Q: What does ML-r²SCAN+rVV10 shifted to the HSE06 gap give for K₄Rb₃Na₈Cl₁₅ (No. 161)?
A: The direct optical absorption coefficient α at λ = 589 nm is 0 per μm.

Task: estimate the ML-r²SCAN shifted to the HSE06 gap with spin–orbit coupling result for CdHBrN₂ (No. 11).
Answer: direct optical absorption coefficient α at λ = 589 nm 0 per μm

Q: What does ML-r²SCAN shifted to the HSE06 gap give for RhGaO₃ (No. 167)?
A: The direct optical absorption coefficient α at λ = 589 nm is 0 per μm.

Task: estimate the ML-r²SCAN shifted to the HSE06 gap result for MgSbNO6 (P-31c).
Answer: direct optical absorption coefficient α at λ = 589 nm 0 per μm

Task: estimate the ML-r²SCAN shifted to the HSE06 gap result for Sr₃Ga₃As₅ (No. 2).
Answer: direct optical absorption coefficient α at λ = 589 nm 7 per μm

Task: estimate the ML-r²SCAN shifted to the HSE06 gap result for RbBaAlF₆ (No. 74).
Answer: direct optical absorption coefficient α at λ = 589 nm 0 per μm

Q: What does ML-r²SCAN+rVV10 shifted to the HSE06 gap give for GdZr₃TeCl₉ (No. 4)?
A: The direct optical absorption coefficient α at λ = 589 nm is 4 per μm.

Task: estimate the ML-r²SCAN shifted to the HSE06 gap with spin–orbit coupling result for LiAgF₂ (No. 156).
Answer: direct optical absorption coefficient α at λ = 589 nm 0 per μm